Mn(OH)I(100) surface [Pnma] by ML-r2SCAN+U+rVV10 → filled surface states above valence top 0.358 eV